Machine-learning estimates, not calculations

Calculations on the N interstitial in the +5 charge state in HfO2 (Pca21) (polar orthorhombic) with ML-predicted r2SCAN yield a rate-limiting migration barrier of 1.06 eV.
With ML-predicted HSE06, we obtain for interstitial Si in charge state +4 in SnO (P4/nmm) (tetragonal) a migration barrier of 1.27 eV.
With ML-estimated HSE06, we obtain for the Ba_La-C_La complex in hexagonal La2O3 a stabilization energy of the pair in Ba_La(+1) + C_La(+2) → Ba_La–C_La(+3) of 0.96 eV.
With surrogate HSE06, we obtain for Lu in place of one Al atom beside Li in place of one Al atom in wurtzite AlN (P63mc) a binding energy (positive if they attract) (Li_Al(-1) + Lu_Al(0) → Li_Al–Lu_Al(-1)) of 0.25 eV.
With ML-predicted HSE06, we obtain for the +1 state of the Ti interstitial in zinc-blende InP a migration energy of 1.39 eV.
Calculations on a Br_As substitution next to a Lu atom occupying a Ga site in zinc-blende GaAs with surrogate HSE06 yield a neutral complex dissociation energy of 0.42 eV.
Calculations on the S_N-Li_i pair in wurtzite GaN (P63mc) with ML-predicted HSE06 yield a pair binding energy (S_N(+1) + Li_i(+1) → S_N–Li_i(+2)) of -0.42 eV.
With ML-predicted HSE06, we obtain for one Cu atom in an interstitial position and the Mo-on-In substitution on neighbouring sites in bixbyite In2O3 (Ia-3) a binding energy (positive if they attract) (Mo_In(+2) + Cu_i(+1) → Mo_In–Cu_i(+3)) of -0.5 eV.
With estimated HSE06, we obtain for the Ca-on-Ti substitution immediately neighbouring the Ca-on-Ti substitution in anatase TiO2 (I41/amd) (remark: shallow levels aren't counted) a location of ε(0/-2) above the valence band edge of 1.32 eV.
Calculations on Ga replacing a Hf atom next to Zn substituting for Hf in HfZrO4 (Pc) (an ordered alloy) with estimated HSE06 (remark: shallow levels aren't counted) yield an energy of the -3/-5 transition above the valence band top of 5.52 eV.
With estimated HSE06, we obtain for interstitial Ca atoms in the +2 charge state in zinc-blende GaP a long-range migration barrier of 1.42 eV.
Calculations on Al in place of one Ge atom next to Sr at a Ge site in quartz-type GeO2 with surrogate HSE06 (remark: shallow levels aren't counted) yield a -1/-2 level, VBM-referenced of 3.07 eV.
Calculations on a Sb_Al substitution paired with an extra, interstitial H atom in sapphire (Al2O3) with ML-predicted HSE06 yield a charge-conserving binding energy for Sb_Al(-2) + H_i(-1) → Sb_Al–H_i(-3) of -0.04 eV.
With estimated HSE06, we obtain for the Mg_Zn-K_i complex in crystalline InGaZnO4, with Ga and Zn ordered in rows a defect-pair binding energy for Mg_Zn(0) + K_i(+1) → Mg_Zn–K_i(+1) of 0.03 eV.
With ML-estimated HSE06, we obtain for Be substituting for C next to an O interstitial in diamond (remark: shallow levels aren't counted) a 0/-1 charge-state transition energy above the VBM of 2.61 eV.
With ML-HSE06, we obtain for the 1NN complex of Sc at a site normally held by Si with Y at a site normally held by C in 4H-SiC (P63mc) a complex binding energy with E_F at the conduction band's bottom of -0.16 eV.
Calculations on the C_Si–V_Si complex, q = -2 in Si (diamond-cubic) with ML-predicted HSE06 yield a migration barrier of 2.6 eV.
With ML-predicted HSE06, we obtain for the first-neighbour pair formed by Te at a site normally held by O and the Cu_i defect in monoclinic ZrO2 an energy gain upon Te_O(+4) + Cu_i(+2) → Te_O–Cu_i(+6) of -0.98 eV.
With estimated HSE06, we obtain for an interstitial H atom adjacent to an extra C atom between lattice sites in zinc-blende AlAs (F-43m) a binding energy of the 0 complex of 1.86 eV.
Calculations on interstitially diffusing Cl carrying total charge +1 in bixbyite Y2O3 with ML-predicted r2SCAN yield a migration barrier of 1.63 eV.
Calculations on P on O's site next to interstitial Fe in β-Ga2O3 with ML-HSE06 yield a complex binding energy, P_O(+3) + Fe_i(+2) → P_O–Fe_i(+5) of -0.92 eV.
With estimated HSE06, we obtain for Sb_i in the +1 charge state in zinc-blende ZnSe a migration enthalpy of 0.63 eV.
With ML-estimated HSE06, we obtain for a complex of a Ga atom occupying a N site and La at a Si site in beta-Si3N4 (P63/m) a fixed-charge binding energy (q = -1) of 0.68 eV.
Calculations on the 1NN complex of the S_F substitutional defect with one Na atom in an interstitial position in CaF2 (Fm-3m) with ML-HSE06 yield a complex binding energy, S_F(-1) + Na_i(+1) → S_F–Na_i(0) of 0.98 eV.
Calculations on a Si atom occupying a S site beside F at a S site in molybdenite (MoS2) (P63/mmc) with ML-predicted HSE06 yield a binding energy with the Fermi level at the conduction band's bottom of 0.42 eV.
With ML-HSE06, we obtain for the O vacancy immediately neighbouring Cd on the Zr sublattice in zircon, ZrSiO4 an energy released by the reaction Cd_Zr(-1) + v_O(+2) → Cd_Zr–v_O(+1) of 1.53 eV.
Calculations on interstitial Cu beside As substituting for Ge in germanium with ML-HSE06 yield a neutral complex dissociation energy of 0.1 eV.
With ML-estimated HSE06, we obtain for the first-neighbour pair formed by substitutional N on the O site and a single W atom replacing Sr in tetragonal SrTiO3 (I4/mcm) (remark: shallow levels aren't counted) a transition level above valence band (0/-1) of 3.34 eV.
Calculations on a complex of Sn substituting for Ga and a Li atom at an interstitial site in zinc-blende GaSb (F-43m) with estimated HSE06 yield a binding energy of the complex formed via Sn_Ga(+1) + Li_i(+1) + 2 e⁻ → Sn_Ga–Li_i(0) of 0 eV.
With ML-HSE06, we obtain for Be at a B site paired with Na substituting for B in c-BAs a binding energy in the neutral charge state of 0.64 eV.